Estimates for ideal, clean interfaces

- film of P2₁3 CoSi(100) on P6₃/mmc ZrNi₃(10-10): ML-r2SCAN+rVV10 work of separation W_sep 4.08 J m⁻²
- film of I4/mmm Ba₄Sb₂O(001) on Pmc2₁ AlGaN₂(100) [wurtzite (11-20)]: ML-r2SCAN+rVV10 work of separation W_sep 1.06 J m⁻²
- Pt(111) on Ti-ended Ti2GaC(0001) (211 MAX structure): ML-r2SCAN+rVV10 (remark: this method has passed no lab check, and failed one on pairs that react) work of separation W_sep 6.13 J m⁻²
- film of Pnma TiB(210) on Fm-3m Rb₂O(111): ML-r2SCAN+rVV10 (remark: this method failed a lab check: work of separation) work of separation W_sep 0.59 J m⁻²
- Pm-3m Ba3SnO(100) on P6/mmm HfB2(0001): ML-r2SCAN+rVV10 work of separation W_sep 2.46 J m⁻²
- film of Fm-3m YSb(100) on I-42m Zr₃GeO₈(001): ML-r2SCAN+rVV10 (remark: this method failed a lab check: work of separation) work of separation W_sep 1.11 J m⁻²
- film of P4₂/mnm ZnF₂(100) on Immm Na₂PtO₂(010): ML-r2SCAN+rVV10 work of separation W_sep 1.1 J m⁻²
- film of P-4m2 HgCdTe₂(001) [zincblende (100)] on Pn-3m Ag₂O(100): ML-r2SCAN+rVV10 work of separation W_sep 1.13 J m⁻²
- film of Fm-3m Yb(111) on Fm-3m Au(100): ML-r2SCAN+rVV10 work of separation W_sep 3.01 J m⁻²
- film of Cmcm SrSn(111) on F-43m ErAuSn(110): ML-r2SCAN+rVV10 (remark: this method failed a lab check: work of separation) work of separation W_sep 1.48 J m⁻²
- Pm-3m HoTl(111) on Pa-3 PdSb2(111): ML-r2SCAN+rVV10 work of separation W_sep 2.74 J m⁻²
- film of F-43m GaSb(100) on Pm-3m CsPbBr₃(100): ML-r2SCAN+rVV10 work of separation W_sep 0.58 J m⁻²